Surrogate-model predictions

Calculations on a vacancy of Si next to interstitial H in Si2N2O (Cmc21) with ML-estimated HSE yield a binding energy Eb ((V_Si-H_i)^-3 from V_Si^-2 + H_i^-1, isolated defects minus complex) of 4.57 eV.
Calculations on a Li–Li defect pair (Li_i–Li_i) in 2H-WS2 (P6_3/mmc) with ML-estimated HSE yield a binding energy Eb (p-type limit, EF = Ev, isolated defects minus complex) of -3.43 eV.
With estimated HSE, we obtain for a F–Na defect pair (F_i–Na_i) in 4H-SiC a binding energy Eb ((F_i-Na_i)^0 from F_i^-1 + Na_i^+1, isolated defects minus complex) of 0.86 eV.
With ML-predicted HSE, we obtain for a Ba–Sr defect pair (Ba_Zr–Sr_Zr) in monoclinic ZrO2 (P2_1/c) a binding energy Eb (neutral defects, isolated defects minus complex) of 1.54 eV.